These calculated values have been blurred a little, so none is exact

Crystal; Space group; Case; Method; Remark; Result
HfO2; Pca21; In migration by the vacancy mechanism, polar orthorhombic, on Hf's site, paired with a vacancy of Hf, charge -5; approximate hybrid DFT (HSE06); "The guest and the vacancy have formal charges of one sign, so they may repel, and be kept together only by the definition; The r2SCAN search in 96 sites also met a path whose top is at only about 2.2 eV"; migration barrier (within the (0 1 0) plane) 3.05 eV
α-quartz GeO2; -; migration of the H interstitial, q = +1; approximate DFT (r2SCAN); -; migration barrier (in all three dimensions) 0.37 eV